Surrogate-model predictions

According to estimated r2SCAN+rVV10, orthorhombic ZrGe2(010)/tetragonal Ba2OTe(001) (remark: this method failed a lab check: work of separation) has an interfacial work of separation of 0.6 J/m².
According to estimated r2SCAN+rVV10, cubic Pb(100)/trigonal Sm2O2S(0001) (remark: this method failed a lab check: work of separation) has an interfacial work of separation of 0.5 J/m².